Values estimated by a neural network for known or invented materials

When SrTeCu (P-6m2, hexagonal) is calculated with ML-r2SCAN, the formation energy from the elements is -0.98 eV atom⁻¹.
When melt-quenched amorphous (TiO₂)₀.₅₅(WO₃)₀.₄₅ is calculated with ML-r2SCAN (remark: a learned potential made the glass), the zero-frequency dielectric constant is 17.8.
When a tetragonal AgLaOS(102)/orthorhombic SrSi₆N₈(010) junction is calculated with ML-r2SCAN+rVV10 with HSE06 band edges, the valence band offset Ev(AgLaOS) − Ev(SrSi₆N₈) is 0.33 eV.
When a F dopant on an O site (F_{O}) in Ca₂Al₂Hf₂O₉ (Pbcn, orthorhombic) is calculated with ML-DD-RSH-CAM (remark: further charges may be stable), the ε(0/-1) − Ev is 7.55 eV.
When amorphous Ge39Se46S15 is calculated with ML-r2SCAN with HSE06's shift (remark: a learned potential made the glass; this method failed a lab check), the estimated optical gap E_opt from Tauc extrapolation is 1.43 eV.
When melt-quenched amorphous As₃₉P₂₃S₃₈ (at.%) is calculated with ML-r2SCAN with HSE06's shift (remark: a learned potential made the glass; this method failed a lab check), the estimated optical gap E_opt from Tauc extrapolation is 1.51 eV.
We ran ML-r2SCAN+rVV10 with HSE06 band edges on monolayer WS2 on CuZn(110) (remark: this method failed a lab check) and found that its ΦBn is 0.56 eV.
When InBP2 (I-42d) is calculated with ML-DD-r2SCANH with spin-orbit coupling, the estimated band-gap energy is 1.73 eV.
When the (211) surface of SrScHf2N4 (Imma) is calculated with ML-r2SCAN, the adsorption energy of OH calculated with the r²SCAN functional is -1.94 eV.
When ordered Cs₀.₅K₀.₅H₂N (P-1, triclinic) is calculated with ML-SCAN, the formation energy from the elements is -0.40 eV atom⁻¹.
When Y3PdTe2 (C2/m) is calculated with ML-r2SCAN+rVV10, the formation energy from the elements is -1.32 eV atom⁻¹.
We ran ML-PBEsol on the (11-2) surface of Bi₅Rh₂O₁₂ (C2/m, monoclinic) and found that its surface energy is 0.60 J/m².
When Si9C6Se2S4 (P21) is calculated with ML-HSE06, the static εr is 8.3.
We ran an ML model of a dielectric-dependent hybrid+SOC on the SrGeO₃/KNbO₃ heterojunction grown on LaScO₃(001) (remark: this method failed a lab check) and found that its valence band offset Ev(SrGeO₃) − Ev(KNbO₃) is 0.17 eV.
We ran ML-r2SCAN+rVV10 with HSE06 band edges on the LaAlO₃(11−20)–Cd(0001) interface and found that its ΦBn is 1.25 eV.
We ran ML-r2SCAN+rVV10 on Sc4S3 (I-43d) and found that its bulk modulus B0 is 103 GPa.
When melt-quenched amorphous Si₁₁Te₄₁S₄₈ (at.%) is calculated with ML-r2SCAN with HSE06's shift (remark: a learned potential made the glass; this method failed a lab check), the estimated optical gap E_opt from Tauc extrapolation is 0.81 eV.
When the (11-20) surface of CsSbSO₆ (P-31c, trigonal) is calculated with ML-r2SCAN, the ionization energy is 6.87 eV.
When the (010) surface of Cr₄HfN₂ (Cmcm, orthorhombic) is calculated with ML-r2SCAN, the adsorption energy of CO calculated with the r²SCAN functional is -2.42 eV.
We ran ML-RPBE on the (010) surface of YbFe₇Cu₂Si₂B₄ (Amm2, orthorhombic) and found that its RPBE adsorption energy of O is -1.04 eV.
When a Pt₃Sn/SiGe(001) Schottky junction is calculated with ML-r2SCAN with HSE06 band edges (remark: this method failed a lab check), the ΦBn is 0.81 eV.
We ran ML-GW (G₀W₀@r2SCAN) on InGa₂S₄ (Imm2, orthorhombic) and found that its estimated band-gap energy is 3.36 eV.
We ran ML-r2SCAN on a dilute Fe impurity in Hf (P6₃/mmc, hexagonal) and found that its ΔH_sol (elemental solute reference) is 1.12 eV.
When the (201) surface of CaCo₂O₄ (P2₁/c, monoclinic) is calculated with ML-r2SCAN, the ionization energy is 4.82 eV.